rhombohedral NaAlO2 in R-3m, neutral missing O atom (VO), in the oxygen-rich limit / ML-DFT-r2SCAN / formation energy E_f: 7.36 eV